Learned estimates of DFT results for possibly hypothetical materials:

ML-r²SCAN+rVV10 shifted to the HSE06 gap run on C₁₂H₁₁NO₂Cl (P1̄, #2) finished: static index of refraction (electronic only) = 1.82
ML-r²SCAN+rVV10 shifted to the HSE06 gap run on BiCs₂GaS₉Tb₂Ti (Pm, #6) finished: static index of refraction (electronic only) = 2.41
ML-r²SCAN shifted to the HSE06 gap run on F₇Fr₂I (C2/c, #15) finished: static index of refraction (electronic only) = 1.65
ML-r²SCAN shifted to the HSE06 gap run on InSe₃Tl (Cc, #9) finished: static index of refraction (electronic only) = 2.82
ML-r²SCAN+U shifted to the HSE06 gap run on Cu2TiWO6 (P21/c) finished: static index of refraction (electronic only) = 2.84
ML-r²SCAN shifted to the HSE06 gap run on CsF₂Na (C2/c, #15) finished: static index of refraction (electronic only) = 1.460
ML-r²SCAN+U shifted to the HSE06 gap run on Ni8Rh15TiO32 (Cm) finished: static index of refraction (electronic only) = 2.61
ML-r²SCAN+rVV10 shifted to the HSE06 gap run on Bi₂O₄Pb₂S (P3̄m1, #164) finished: static index of refraction (electronic only) = 2.74
ML-r²SCAN+rVV10 shifted to the HSE06 gap run on CdCs₂O₄Ti (Fddd, #70) finished: static index of refraction (electronic only) = 1.81
ML-r²SCAN+U shifted to the HSE06 gap run on ClFeNbO₃ (P2₁/m, #11) finished: static index of refraction (electronic only) = 2.08
ML-r²SCAN shifted to the HSE06 gap run on ILi (P6₃/mmc, #194) finished: static index of refraction (electronic only) = 1.98
ML-r²SCAN+rVV10 shifted to the HSE06 gap run on AlSbTe₃ (Pnma, #62) finished: static index of refraction (electronic only) = 3.45
ML-r²SCAN+rVV10 shifted to the HSE06 gap run on B₄SbPH₂₆C₁₂Cl₆ (I4̄, #82) finished: static index of refraction (electronic only) = 1.77
ML-r²SCAN+rVV10 shifted to the HSE06 gap run on Ag₆K₄Te₅ (C222₁, #20) finished: static index of refraction (electronic only) = 2.76
ML-r²SCAN+rVV10 shifted to the HSE06 gap run on K2PuBrCl5 (I4mm) finished: static index of refraction (electronic only) = 1.76
ML-r²SCAN shifted to the HSE06 gap run on Na2Ba(BO3)2 (R-3m) finished: static index of refraction (electronic only) = 1.61
ML-r²SCAN shifted to the HSE06 gap run on GeP₂Sr (I4̄2d, #122) finished: static index of refraction (electronic only) = 3.00
ML-r²SCAN shifted to the HSE06 gap run on O₃Sr₂Zn (Cmc2₁, #36) finished: static index of refraction (electronic only) = 1.83
ML-r²SCAN shifted to the HSE06 gap run on Cs₂F₇P (P1̄, #2) finished: static index of refraction (electronic only) = 1.425
ML-r²SCAN shifted to the HSE06 gap run on Dy3Ge2O6Cl5 (C2/m) finished: static index of refraction (electronic only) = 1.78
ML-r²SCAN+rVV10 shifted to the HSE06 gap run on FH₁₂NO₂Sb₁₄ (P1̄, #2) finished: static index of refraction (electronic only) = 2.92
ML-r²SCAN shifted to the HSE06 gap run on AuF₃ (P2₁/m, #11) finished: static index of refraction (electronic only) = 1.85
ML-r²SCAN+rVV10 shifted to the HSE06 gap run on AlBa₂LaTe₄ (P2/m, #10) finished: static index of refraction (electronic only) = 2.87
ML-r²SCAN shifted to the HSE06 gap run on CaGa₂O₆Te (Fdd2, #43) finished: static index of refraction (electronic only) = 1.94
ML-r²SCAN shifted to the HSE06 gap run on F₁₀FeGeSc (C2, #5) finished: static index of refraction (electronic only) = 1.491
ML-r²SCAN+rVV10 shifted to the HSE06 gap run on C₁₀H₇F₃N₂O₂Se (P1̄, #2) finished: static index of refraction (electronic only) = 1.82
ML-r²SCAN shifted to the HSE06 gap run on CsF₁₀In₃ (Pmma, #51) finished: static index of refraction (electronic only) = 1.496
ML-r²SCAN+U shifted to the HSE06 gap run on Ba3ScS2O9 (Cm) finished: static index of refraction (electronic only) = 1.85
ML-r²SCAN+U shifted to the HSE06 gap run on As₂MnO₉Sr₃ (P3̄m1, #164) finished: static index of refraction (electronic only) = 2.07
ML-r²SCAN shifted to the HSE06 gap run on F₇GaZr (P2₁/c, #14) finished: static index of refraction (electronic only) = 1.508
ML-r²SCAN+rVV10 shifted to the HSE06 gap run on HgS₄TeTl₂ (I4̄2m, #121) finished: static index of refraction (electronic only) = 3.04
ML-r²SCAN shifted to the HSE06 gap run on Cs3(B12H12)Br (R-3m) finished: static index of refraction (electronic only) = 1.75